Values estimated by a neural network (not simulated directly)

ML-r2SCAN with spin–orbit coupling predicts that Cs4Cu3Sn2AuS8 in I4/mmm has a bandgap (r2SCAN, SOC included) of 1.40 eV.

ML-r2SCAN with spin–orbit coupling predicts that NaO₆ScSi₂ pyroxene has a bandgap (r2SCAN, SOC included) of 5.67 eV.